Formula; Functional; Remark; Gate threshold voltage shift [V]
amorphous SiO2/HfO2 with an oxide layer of 75% Gd and 25% Zr; ML-DFT-r2SCAN; "a learned potential made the glass; this method failed a lab check; the HfO2 is largely crystalline"; -0.352
amorphous SiO2/HfO2 interface modified by an oxide layer of 75 at.% In and 25 at.% B on a cation basis; ML-DFT-r2SCAN; "a learned potential made the glass; this method failed a lab check; the HfO2 is largely crystalline"; -0.133
amorphous SiO2/HfO2 interface modified by an oxide layer of 50 at.% La and 50 at.% Sc on a cation basis; ML-DFT-r2SCAN; "a learned potential made the glass; this method failed a lab check; the HfO2 is largely crystalline"; -0.418
amorphous SiO2/HfO2 interface modified by an oxide layer of 75 at.% Te and 25 at.% La on a cation basis; ML-DFT-r2SCAN; "a learned potential made the glass; this method failed a lab check; the HfO2 is largely crystalline"; -0.728
amorphous SiO2/HfO2 with an oxide layer of 75% As and 25% V; ML-DFT-r2SCAN; "a learned potential made the glass; this method failed a lab check; the HfO2 is largely crystalline"; -0.385
a-SiO2/a-HfO2 (oxide layer: 50% B + 50% Yb, 10.9×10¹⁴ cations/cm²); ML-DFT-r2SCAN; "a learned potential made the glass; this method failed a lab check; the HfO2 is largely crystalline"; -0.196
a-SiO2/a-HfO2 (oxide layer: 50% Ho + 50% Zr, 10.9×10¹⁴ cations/cm²); ML-DFT-r2SCAN; "a learned potential made the glass; this method failed a lab check; the HfO2 is largely crystalline"; -0.209
amorphous SiO2/HfO2 with an oxide layer of 50% Al and 50% V; ML-DFT-r2SCAN; "a learned potential made the glass; this method failed a lab check; the HfO2 is largely crystalline"; 0.029
amorphous SiO2/HfO2 interface modified by an oxide layer of 50 at.% Ge and 50 at.% Ba on a cation basis; ML-DFT-r2SCAN; "a learned potential made the glass; this method failed a lab check; the HfO2 is largely crystalline"; -0.791
a-SiO2/GdO_x/a-HfO2 (10.9×10¹⁴ Gd atoms/cm² in the interlayer); ML-DFT-r2SCAN; "a learned potential made the glass; this method failed a lab check; the HfO2 is largely crystalline"; -0.446
amorphous SiO2/HfO2 interface modified by an oxide layer of 75 at.% C and 25 at.% Ti on a cation basis; ML-DFT-r2SCAN; "a learned potential made the glass; this method failed a lab check; the HfO2 is largely crystalline"; -0.407
amorphous SiO2/HfO2 interface modified by an oxide layer of 50 at.% Bi and 50 at.% Ge on a cation basis; ML-DFT-r2SCAN; "a learned potential made the glass; this method failed a lab check; the HfO2 is largely crystalline"; -0.489
amorphous SiO2/HfO2 interface modified by an oxide layer of 75 at.% P and 25 at.% Mg on a cation basis; ML-DFT-r2SCAN; "a learned potential made the glass; this method failed a lab check; the HfO2 is largely crystalline"; -0.414
amorphous SiO2/HfO2 interface modified by an oxide layer of 75 at.% Mo and 25 at.% Te on a cation basis; ML-DFT-r2SCAN; "a learned potential made the glass; this method failed a lab check; the HfO2 is largely crystalline"; -0.489
amorphous SiO2/HfO2 interface modified by an oxide layer of 75 at.% Nb and 25 at.% Na on a cation basis; ML-DFT-r2SCAN; "a learned potential made the glass; this method failed a lab check; the HfO2 is largely crystalline"; -0.650
amorphous SiO2/HfO2 interface modified by an oxide layer of 75 at.% Ga and 25 at.% In on a cation basis; ML-DFT-r2SCAN; "a learned potential made the glass; this method failed a lab check; the HfO2 is largely crystalline"; 0.047
amorphous SiO2/HfO2 with an oxide layer of Tm, at 3.6×10¹⁴ cations/cm²; ML-DFT-r2SCAN; "a learned potential made the glass; this method failed a lab check; the HfO2 is largely crystalline"; -0.244
amorphous SiO2/HfO2 interface modified by an oxide layer of 50 at.% Ge and 50 at.% Y on a cation basis; ML-DFT-r2SCAN; "a learned potential made the glass; this method failed a lab check; the HfO2 is largely crystalline"; -0.190
amorphous SiO2/HfO2 interface modified by an oxide layer of 75 at.% Sm and 25 at.% Zr on a cation basis; ML-DFT-r2SCAN; "a learned potential made the glass; this method failed a lab check; the HfO2 is largely crystalline"; -0.396
amorphous SiO2/HfO2 with an oxide layer of 75% Ga and 25% Rb; ML-DFT-r2SCAN; "a learned potential made the glass; this method failed a lab check; the HfO2 is largely crystalline"; -0.564
amorphous SiO2/HfO2 interface modified by an oxide layer of 75 at.% Ti and 25 at.% Po on a cation basis; ML-DFT-r2SCAN; "a learned potential made the glass; this method failed a lab check; the HfO2 is largely crystalline"; -0.568
amorphous SiO2/HfO2 with an oxide layer of 75% Y and 25% Nd; ML-DFT-r2SCAN; "a learned potential made the glass; this method failed a lab check; the HfO2 is largely crystalline"; -0.447
amorphous SiO2/HfO2 with an oxide layer of 50% Sm and 50% P; ML-DFT-r2SCAN; "a learned potential made the glass; this method failed a lab check; the HfO2 is largely crystalline"; -0.388
amorphous SiO2/HfO2 with an oxide layer of Zr; ML-DFT-r2SCAN; "a learned potential made the glass; this method failed a lab check; the HfO2 is largely crystalline"; -0.091
amorphous SiO2/HfO2 interface modified by an oxide layer of 75 at.% Pm and 25 at.% Gd on a cation basis; ML-DFT-r2SCAN; "a learned potential made the glass; this method failed a lab check; the HfO2 is largely crystalline"; -0.532
amorphous SiO2/HfO2 interface modified by an oxide layer of 50 at.% P and 50 at.% Rb on a cation basis; ML-DFT-r2SCAN; "a learned potential made the glass; this method failed a lab check; the HfO2 is largely crystalline"; -1.192
amorphous SiO2/HfO2 interface modified by an oxide layer of 75 at.% Tb and 25 at.% Li on a cation basis; ML-DFT-r2SCAN; "a learned potential made the glass; this method failed a lab check; the HfO2 is largely crystalline"; -0.589
a-SiO2/a-HfO2 (oxide layer: 50% Bi + 50% La, 3.6×10¹⁴ cations/cm²); ML-DFT-r2SCAN; "a learned potential made the glass; this method failed a lab check; the HfO2 is largely crystalline"; -0.713
amorphous SiO2/HfO2 interface modified by an oxide layer of 75 at.% Ba and 25 at.% Tl on a cation basis; ML-DFT-r2SCAN; "a learned potential made the glass; this method failed a lab check; the HfO2 is largely crystalline"; -1.325
amorphous SiO2/HfO2 with an oxide layer of 75% Na and 25% Ge; ML-DFT-r2SCAN; "a learned potential made the glass; this method failed a lab check; the HfO2 is largely crystalline"; -1.225
amorphous SiO2/HfO2 with an oxide layer of 75% Bi and 25% Nd; ML-DFT-r2SCAN; "a learned potential made the glass; this method failed a lab check; the HfO2 is largely crystalline"; -0.687